Learned estimates of DFT results for known or invented materials (not first-principles results)

formula, symmetry, system, theory, E_vac − E_VBM [eV]
Ca2SI2, R-3m, (0001) surface, ML-r²SCAN+rVV10, 6.7
cubic Mn2In2O7, Fd-3m, (110) slab, ML-r2SCAN meta-GGA, 5.9
tetragonal ZnYGaO4, P4322, (001) slab, ML-r²SCAN+rVV10, 5.8
orthorhombic Na4PbO4, Cmcm, (110) slab, ML-r2SCAN meta-GGA, 4.5
SiSe2, P21/c, (101) surface, ML-r2SCAN meta-GGA, 6.1
orthorhombic Sr2CdSb2, Cmc21, (130) slab, ML-r2SCAN meta-GGA, 3.5
monoclinic Ba2Lu2HfCu2O9, P21, (100) slab, ML-r2SCAN meta-GGA, 4.5
cubic CdSe2, Pa-3, (100) slab, ML-r2SCAN meta-GGA, 5.1